Within an ML model of the study of adsorption in HSE06 (starting from r²SCAN's structures), a Sb<sub>4</sub>O<sub>3</sub>S<sub>3</sub>(010) slab in P2<sub>1</sub>/m is found to have an adsorption energy E<sub>ads</sub> of N at the HSE06 level of 2.25 eV. Within ML-r²SCAN, a TiCo<sub>2</sub>Be<sub>4</sub>(112) slab in Immm is found to have an adsorption energy E<sub>ads</sub> of H at the r2SCAN level of -0.94 eV. Within ML-RPBE, a LaZr<sub>12</sub>Ti<sub>2</sub>Ni<sub>3</sub>(101) slab in P-42<sub>1</sub>m is found to have a RPBE adsorption energy of H of -0.96 eV. a Rb<sub>5</sub>Cr<sub>3</sub>Cd<sub>2</sub>Ge<sub>2</sub>Te<sub>6</sub>Se<sub>5</sub>(1-10) slab in P-1 was studied in ML-RPBE, where its RPBE adsorption energy of C equals 4.17 eV. The (101) surface of Ni2Cu2Zn3Mn in I-42d was studied in an ML model of the study of adsorption in HSE06 (starting from r²SCAN's structures), where its adsorption energy E<sub>ads</sub> of H at the HSE06 level equals -0.60 eV. a VBeSi(11-22) slab in P-6m2 was studied in an ML model of the study of adsorption in HSE06 (starting from r²SCAN's structures), where its adsorption energy E<sub>ads</sub> of H at the HSE06 level equals -0.77 eV. Within an ML model of the study of adsorption in HSE06+D4 (starting from r²SCAN's structures), the (0001) surface of ZrNb2Fe5 in R3m is found to have a HSE06-D4 adsorption energy of CO of -2.64 eV. The (001) surface of Pr8MgSc7SnSb7 in P4/nmm was studied in ML-r²SCAN, where its r²SCAN adsorption energy of CH<sub>3</sub> equals 0.33 eV. a KNb<sub>6</sub>Ge<sub>6</sub>Bi<sub>2</sub>Te<sub>20</sub>(10-10) slab in P-3 was studied in ML-r²SCAN, where its adsorption energy E<sub>ads</sub> of H at the r2SCAN level equals -0.54 eV. a Ga<sub>2</sub>SiTe(103) slab in I-42d was studied in an ML model of the study of adsorption in HSE06+D4 (starting from r²SCAN's structures), where its HSE06-D4 adsorption energy of CO equals -0.58 eV. a tungsten monoboride(112) slab in I4<sub>1</sub>/amd was studied in ML-RPBE, where its ΔE_CO* (RPBE) equals -1.35 eV. a Ba<sub>7</sub>Ir<sub>6</sub>O<sub>19</sub>(001) slab in C2/m was studied in ML-RPBE, where its RPBE adsorption energy of O equals 2.48 eV. a Cd<sub>3</sub>Ga<sub>16</sub>HgSb<sub>16</sub>S<sub>4</sub>(110) slab in P4<sub>1</sub>22 was studied in an ML model of the study of adsorption in HSE06 (starting from r²SCAN's structures), where its HSE06 adsorption energy of CO equals -0.30 eV. Within an ML model of the study of adsorption in HSE06 (starting from r²SCAN's structures), a Ni<sub>2</sub>NbGe(110) slab in Fm-3m is found to have an adsorption energy E<sub>ads</sub> of O at the HSE06 level of -1.58 eV. Within ML-RPBE, a BaLaCuS<sub>3</sub>(001) slab in Pnma is found to have a RPBE adsorption energy of O of 1.43 eV. Within ML-BEEF-vdW, on RPBE's structures, a Cs<sub>3</sub>ScNb<sub>2</sub>O<sub>8</sub>(10-18) slab in P-3m1 is found to have a ΔE<sub>ads</sub> of H* (DFT, BEEF-vdW) of 1.05 eV.